- Ga10 Ir2 Ta3 V1 (P2/m): ML-DFT-r2SCAN shear modulus 89 GPa
- Li7 O6 Pa1 (P3): ML-DFT-r2SCAN shear modulus 52 GPa